Estimates for ideal, clean interfaces

Within ML-predicted r²SCAN+rVV10, a diyttrium carbide (0001) [R-3m]/CaGeN2(101) [I-42d] stack (remark: this method failed a lab check: work of separation) is found to have an interface separation energy of 2.1 J m⁻².
a bismuth oxybromide (001) [P4/nmm]/InGaP2(112) [P-4m2] [zincblende (110)] stack was studied in ML-predicted r²SCAN+rVV10, where its interface separation energy equals 0.2 J m⁻².
Within ML-predicted r²SCAN+rVV10, an iridium(100) [Fm-3m]/barium hexafluorostannate (10-10) [R-3] stack (remark: this method failed a lab check: work of separation) is found to have an interface separation energy of 0.4 J m⁻².
Within ML-predicted r²SCAN+rVV10, a film of ruthenium(0001) on dimolybdenum nitride (100) (anti-anatase type) (remark: this method has passed no lab check, and failed one on pairs that react) is found to have a work of interfacial separation per unit area of 4.3 J m⁻².